{"formula": "Ga₂O₃", "sg": "C2/m, No. 12", "case": "H interstitial defect (Hᵢ)", "xc": "ML-HSE", "remark": "further charges may be stable", "(+/0) defect level above the top of the valence band [eV]": 4.2}
{"formula": "SrY₂Zr₉Sc₂Ir₄C₃", "sg": "P1, No. 1", "xc": "ML-GGA-PBEsol", "B0 [GPa]": 113}
{"formula": "Ta2CrCo20B6", "sg": "Fm-3m", "case": "(331) surface", "xc": "ML-r²SCAN", "γ_surf [J m⁻²]": 2.9}
{"formula": "Mn5AgAs2", "sg": "I4/mcm", "xc": "ML-r²SCAN+rVV10", "shear modulus G [GPa]": 41}
{"formula": "two-layer CuC₃NH₄As", "xc": "ML-r²SCAN+rVV10", "remark": "this method failed a lab check", "W_sep [J m⁻²]": 0.25}
{"formula": "Fr14Y14Te21As2Se10", "sg": "P21/m", "xc": "ML-r²SCAN+rVV10", "average electron effective mass [m_0]": 0.7}
{"formula": "Bi₂Se₃ monolayer in contact with NbC(100)", "xc": "ML-r²SCAN+rVV10", "ideal work of separation (unrelaxed) [J m⁻²]": 0.7}
{"formula": "monolayer WSi2N4 on Ru(11-20)", "xc": "ML-r²SCAN+rVV10 with HSE06 band edges", "remark": "this method failed a lab check", "Schottky barrier height for electrons [eV]": 0.6}
{"formula": "PdSe₂ monolayer in contact with Cu(111)", "xc": "ML-r²SCAN+rVV10", "ideal work of separation (unrelaxed) [J m⁻²]": 1.9}
{"formula": "BaSnₓGe₁₋ₓO₃ (x = 0.75)/BaSnO₃ heterojunction (substrate: SrZrO₃(001))", "xc": "an ML model of a dielectric-dependent hybrid + spin-orbit coupling", "remark": "this method failed a lab check", "valence band offset of BaSn₀.₇₅Ge₀.₂₅O₃ with respect to BaSnO₃ [eV]": 0.3}
{"formula": "TiCoAl(101̄2) surface", "sg": "P6₃/mmc, No. 194", "xc": "ML-r²SCAN", "work function φ [eV]": 4.3}
{"formula": "K3Ca3NbMo3O16", "sg": "P3", "xc": "ML-r²SCAN", "average electron effective mass [m_0]": 12}
{"formula": "CdBeSn₂As₄(101) surface", "sg": "I4̄, No. 82", "xc": "ML-r²SCAN+rVV10", "γ_surf [J m⁻²]": 0.8}
{"formula": "K₈SnSb₄", "sg": "Fd3̄m, No. 227", "xc": "ML-r²SCAN+rVV10", "average electron effective mass [m_0]": 0.23}
{"formula": "YMoN₃", "sg": "R3c, No. 161", "xc": "ML-r²SCAN", "ion-clamped dielectric constant (r²SCAN)": 11}
{"formula": "film of MoSe₂(0001) (P6₃/mmc) on Bi(0001) (R3̄m), fit 2", "xc": "ML-r²SCAN+rVV10", "remark": "this method failed a lab check", "ideal work of separation [J m⁻²]": 0.3}